Predictions of a model fitted to DFT for possibly hypothetical materials (not simulated directly)

At the ML-r2SCAN+rVV10 level, Sr3Th4Bi2 (C2/m) shows an imaginary part of the relative permittivity at 633 nm of 17.7.